Estimated by a model fitted to DFT

At the estimated r²SCAN+rVV10 level, P4/nmm ZrSiSe(001) on Pm-3m LaMg(110) shows a work of separation per unit area of 1.42 J/m2.
According to estimated r²SCAN+rVV10, Pm-3m Fe4N(111) on Cmc21 Si2N2O(110) (remark: this method failed a lab check: work of separation) has a work of separation per unit area of 2.61 J/m2.